Machine-learning estimates, not calculations

Q: What does surrogate HSE06 hybrid DFT give for a W-on-B substitution next to an I-on-N substitution in h-BN (remark: shallow levels aren't counted)?
A: The transition level above valence band (+2/+1) is 1.94 eV.

Task: estimate the estimated HSE06 hybrid DFT result for vanadium in an interstitial position next to a Te-on-O substitution in monoclinic Ga2O3 (remark: shallow levels aren't counted).
Answer: transition level above valence band (+5/+3) 0.98 eV

Q: What does ML-predicted HSE06 hybrid DFT give for N in an interstitial position next to a Ni-on-Hf substitution in ferroelectric orthorhombic HfO2 (remark: shallow levels aren't counted)?
A: The transition level above valence band (+1/0) is 1.92 eV.

Task: estimate the ML-predicted HSE06 hybrid DFT result for O in an interstitial position next to a N interstitial in α-GaN (remark: shallow levels aren't counted).
Answer: transition level above valence band (-1/-2) 3.18 eV

Q: What does ML-estimated HSE06 hybrid DFT give for K in an interstitial position next to a Zn-on-W substitution in 2H-WSe2 (space group P6_3/mmc, hexagonal) (remark: shallow levels aren't counted)?
A: The transition level above valence band (-2/-3) is 1.15 eV.

Q: What does ML-estimated HSE06 hybrid DFT give for a Zr-on-Hf substitution next to an Al-on-Si substitution in tetragonal HfSiO4 (space group I4_1/amd, tetragonal) (remark: shallow levels aren't counted)?
A: The transition level above valence band (0/-1) is 0.65 eV.

Q: What does ML-HSE06 hybrid DFT give for Fe in an interstitial position next to a Zr-on-Si substitution in β-Si3N4 (remark: shallow levels aren't counted)?
A: The transition level above valence band (-1/-2) is 4.91 eV.

Task: estimate the surrogate HSE06 hybrid DFT result for H in an interstitial position next to Ti at a substitutional site in cubic diamond (C) (remark: shallow levels aren't counted).
Answer: transition level above valence band (+1/0) 2.46 eV

Task: estimate the surrogate HSE06 hybrid DFT result for Be on Mg's site next to C on O's site in MgO (space group Fm-3m) (remark: shallow levels aren't counted).
Answer: transition level above valence band (0/-1) 3.57 eV

Task: estimate the ML-predicted HSE06 hybrid DFT result for O on the N site next to a La-on-Si substitution in sinoite (Si2N2O) (remark: shallow levels aren't counted).
Answer: transition level above valence band (+2/+1) 0.12 eV

Q: What does estimated HSE06 hybrid DFT give for a W-on-Ti substitution next to a N-on-O substitution in anatase (TiO2) (remark: shallow levels aren't counted)?
A: The transition level above valence band (+1/0) is 3.49 eV.

Q: What does estimated HSE06 hybrid DFT give for Zr on La's site next to interstitial Na in hexagonal La2O3 (space group P-3m1) (remark: shallow levels aren't counted)?
A: The transition level above valence band (+2/0) is 4.68 eV.

Task: estimate the ML-HSE06 hybrid DFT result for Cl on O's site next to W on In's site in bixbyite In2O3 (space group Ia-3) (remark: shallow levels aren't counted).
Answer: transition level above valence band (+3/+2) 2.35 eV

Task: estimate the ML-predicted HSE06 hybrid DFT result for a Ge interstitial next to Ta at a substitutional site in diamond-cubic Ge (remark: shallow levels aren't counted).
Answer: transition level above valence band (+3/+1) 0.1 eV

Q: What does ML-HSE06 hybrid DFT give for a Zn interstitial next to Zn on the O site in B4 ZnO (remark: shallow levels aren't counted)?
A: The transition level above valence band (+2/+1) is 2.36 eV.

Task: estimate the ML-predicted HSE06 hybrid DFT result for an In-on-Ge substitution next to a Be-on-Ge substitution in tetragonal GeO2 (remark: shallow levels aren't counted).
Answer: transition level above valence band (-2/-3) 1.95 eV

Task: estimate the estimated HSE06 hybrid DFT result for a Re-on-W substitution next to a Cd-on-W substitution in tungstenite (WS2) (space group P6_3/mmc, hexagonal) (remark: shallow levels aren't counted).
Answer: transition level above valence band (-1/-2) 1.08 eV

Task: estimate the surrogate HSE06 hybrid DFT result for Cd on Al's site next to interstitial Na in wurtzite AlN (space group P63mc) (remark: shallow levels aren't counted).
Answer: transition level above valence band (+1/0) 0.39 eV

Task: estimate the surrogate HSE06 hybrid DFT result for Co in an interstitial position next to Bi at a substitutional site in Si-I (remark: shallow levels aren't counted).
Answer: transition level above valence band (+1/0) 0.83 eV

Q: What does ML-HSE06 hybrid DFT give for a Zr-on-Ca substitution next to a N-on-F substitution in cubic CaF2 (space group Fm-3m, cubic) (remark: shallow levels aren't counted)?
A: The transition level above valence band (+2/+1) is 2.3 eV.

Q: What does estimated HSE06 hybrid DFT give for a Ga-on-C substitution next to an As-on-Si substitution in 4H-SiC (space group P6_3mc, hexagonal) (remark: shallow levels aren't counted)?
A: The transition level above valence band (+1/0) is 0.72 eV.

Task: estimate the ML-estimated HSE06 hybrid DFT result for Na in an interstitial position next to a missing O atom in α-quartz SiO2 (remark: shallow levels aren't counted).
Answer: transition level above valence band (+1/0) 6.03 eV

Q: What does ML-estimated HSE06 hybrid DFT give for Fe on Al's site next to interstitial H in alpha-Al2O3 (space group R-3c) (remark: shallow levels aren't counted)?
A: The transition level above valence band (+2/+1) is 0.7 eV.

Task: estimate the ML-predicted HSE06 hybrid DFT result for an Y-on-Ga substitution next to a P-on-In substitution in monoclinic InGaZnO4 (space group P2/m, monoclinic) (chemically ordered alloy) (remark: shallow levels aren't counted).
Answer: transition level above valence band (+2/0) 2.76 eV